# Properties predicted by machine learning for materials that may not exist

strontium monoselenide (Fm-3m), La(Sr) by ML-HSE06 (remark: further charges may be stable) => (1+/0) donor level above the valence band 3.0 eV